Machine-learning estimates, not calculations

1. wurtzite AlN (P63mc), nearest-neighbor pair of Sr in place of one Al atom and S in place of one N atom: ML-estimated HSE06 (remark: shallow levels aren't counted) energy of the +1/0 transition above the valence band top 0.88 eV
2. θ-Al2O3 (C2/m), Mo replacing an Al atom next to a Li atom at an interstitial site: estimated HSE06 (remark: shallow levels aren't counted) transition level for +1/0 relative to the VBM 4.85 eV
3. monoclinic HfO2 (P21/c), Ta on Hf's site next to Ti on Hf's site: estimated HSE06 (remark: shallow levels aren't counted) ε(-2/-3) referenced to the valence band edge 5.63 eV
4. 4H-SiC, nearest-neighbor pair of oxygen substituting for carbon and manganese on the carbon site: ML-estimated HSE06 (remark: shallow levels aren't counted) position of the +1/0 level above the VBM 2.32 eV
5. bixbyite In2O3, Se on O's site next to interstitial Fe: estimated HSE06 (remark: shallow levels aren't counted) ε(+4/+3) above the valence band maximum 0.76 eV
6. InGaZnO4 (P2/m), F_i defect paired with Al substituting for In at nearest-neighbour distance, an ordered alloy: ML-predicted HSE06 (remark: shallow levels aren't counted) transition level above valence band (+1/0) 0.6 eV
7. beta-Si3N4, In_Si-O_N pair: surrogate HSE06 (remark: shallow levels aren't counted) transition level for 0/-2 relative to the VBM 4.57 eV
8. monoclinic ZrO2, 1NN complex of Sn substituting for Zr with the Al-on-Zr substitution: ML-estimated HSE06 (remark: shallow levels aren't counted) (+1/0) level measured from the valence band maximum 0.67 eV
9. alpha-quartz SiO2, missing silicon atom beside a Lu_Si substitution: estimated HSE06 (remark: shallow levels aren't counted) transition level above valence band (0/-1) 2.18 eV